According to ML-r2SCAN+rVV10, CsAlBiBr6 in P312 has an electron mass (along c) of 3.6 m_e.
According to ML-DFT-r2SCAN, orthorhombic CaTcO<sub>4</sub>Cl in Pmn2<sub>1</sub> has an electron mass (along c) of 5.3 m_e.
According to ML-r2SCAN+rVV10, tetragonal Na<sub>6</sub>Ca<sub>6</sub>In<sub>2</sub>SbAs<sub>7</sub> in I4/mmm has an electron mass (along c) of 0.80 m_e.
According to ML-DFT-r2SCAN, orthorhombic Ba<sub>3</sub>O<sub>2</sub>(PO<sub>4</sub>) in Cmc2<sub>1</sub> has an electron mass (along c) of 2.26 m_e.
According to ML-r2SCAN+rVV10, Na2HgSnTe4 in P-1 has an electron mass (along c) of 0.34 m_e.
At the ML-r2SCAN+U level, orthorhombic Ba<sub>5</sub>Ga<sub>2</sub>O<sub>8</sub> in Cccm shows an electron mass (along c) of 0.56 m_e.
At the ML-DFT-r2SCAN level, orthorhombic SrSc<sub>4</sub>O<sub>7</sub> in Pmn2<sub>1</sub> shows an electron mass (along c) of 1.47 m_e.
According to ML-r2SCAN+U, tetragonal Fr<sub>3</sub>K<sub>2</sub>Pu<sub>2</sub>Nb<sub>6</sub>VCl<sub>26</sub> in P4/nmm has an electron mass (along c) of 19.9 m_e.
At the ML-DFT-r2SCAN level, rhombohedral SrCa<sub>3</sub>(CO<sub>3</sub>)<sub>4</sub> in R32 shows an electron mass (along c) of 2.10 m_e.
At the ML-DFT-r2SCAN level, hexagonal SrSbO<sub>2</sub>Cl in P-6 shows an electron mass (along c) of 0.68 m_e.
At the ML-r2SCAN+U level, rhombohedral Co<sub>2</sub>Ti<sub>3</sub>Bi(PO<sub>4</sub>)<sub>6</sub> in R3 shows an electron mass (along c) of 25.7 m_e.
According to ML-r2SCAN+rVV10, trigonal MgPdCl<sub>6</sub> in P-31c has an electron mass (along c) of 7.1 m_e.